Calculated results with some random noise added

crystal  symmetry  system  method  charge-state transition level (1+/2+) referenced to the VBM [eV]
polar orthorhombic HfO2  Pca2_1, #29  Si_Hf-O_i associate  approximate HSE06  0.91